Values estimated by a neural network (not calculations):

Crystal  Symmetry  System  Functional  Remark  Result
GdI2F  P63/mmc  -  ML-r²SCAN+rVV10  -  predicted band gap E_g 2.25 eV
amorphous Hf42Si27B19Sr12 oxide  -  -  ML-r²SCAN+rVV10  a learned potential made the glass  Young's modulus E 85 GPa
Os impurity in Ta at T = 500 K  -  -  ML-DFT (r2SCAN)  -  free energy of solute segregation to grain boundaries -0.39 eV
Li2Bi2OTe3  P1  -  ML-DFT (r2SCAN)  -  effective mass of holes 0.36 m_0
amorphous Si66Sc34 oxynitride with 18% N  -  -  ML-DFT (r2SCAN)  a learned potential made the glass  energy of formation -2.78 eV/atom
film of Ag2F(01-11) on Ag2GeS3(010)  -  -  ML-r²SCAN+rVV10 with HSE06 band edges  this method failed a lab check  Schottky barrier to the conduction band 0.69 eV
Cu3SnO5  P21/c  (100) surface plane  ML-DFT (r2SCAN)  -  valence band maximum below the vacuum level 5.65 eV
ordered Ba0.25Sr0.25Ca0.5NpO4  P-1  -  ML-DFT (r2SCAN)  -  isotopically pure average lattice thermal conductivity at 300 K (r2SCAN, BTE) 1.96 W m-1 K-1
Fe2Au5As3  Pm  (001) surface  ML-r²SCAN+rVV10  -  surface energy 0.85 J m-2
Mg6In4Bi2S15  P-1  (20-1) surface plane  ML-r²SCAN+rVV10  -  valence band maximum below the vacuum level 5.95 eV
monolayer SnS2 on ZrSiTe  -  -  ML-r²SCAN+rVV10  -  rigid work of separation 0.23 J m-2
B2AsP  P-4m2  -  ML-r²SCAN+rVV10  -  electron effective mass 0.32 m_0
Cs4OF2  Pbam  (100) surface plane  ML-r²SCAN+rVV10  -  surface energy 0.25 J m-2
RbCdAuSe2  Cmme  (112) surface plane  ML-r²SCAN+rVV10  -  valence band maximum below the vacuum level 4.85 eV
Mg2Pd3In3  P63/mcm  neutral point defect Vac_{Pd}, Pd-rich  ML-DFT (r2SCAN)  -  E_f 1.21 eV
MgMoIr2  P4/mmm  -  ML-DFT (r2SCAN)  -  formation enthalpy -0.38 eV/atom